All values below are estimates from a machine-learned model of what the named method would give, not calculations or measurements. Some random noise has been added.

ML-r2SCAN+rVV10 puts the separation energy per unit area (after relaxation, impurity kept on the side that minimizes the energy) for the Bi(0001)/baddeleyite-type ZrO2(001) junction incorporating 1.33 ML of Al (remark: this method failed a lab check: a work of adhesion's change between two substrates) at 0.90 J/m².
Q: What is the ML-HSE06 binding energy (cost of moving the two defects far apart, all species neutral) for Hf occupying one Ce site with Sb occupying one O site as its nearest neighbour in CeO2 (Fm-3m)? A: 3.80 eV.
The ML-HSE06 prediction for the capture energy (drop in energy on adding one neutral interstitial to the neutral cluster) of O at an interstitial site attached to a complex of one vacancy and one Be on adjoining lattice sites in silicon is 2.30 eV.
[ML-r2SCAN] The best-site segregation energy (interface minus semiconductor interior) for an extra Li atom between lattice sites located at the Ge(001)/amorphous Ho0.7Si0.3O1.41N0.16 boundary (remark: an idealized interface; a learned potential made the glass) is -2.4 eV.
Question: For the Ir(111)/rutile-type OsO2(110) interface with H impurities at 5.0e14 cm⁻² (remark: this method has passed no lab check, and failed one on pairs that react), what is the relaxed work of separation (impurity left on the energetically preferred surface) in ML-r2SCAN+rVV10? Answer: 1.5 J/m².
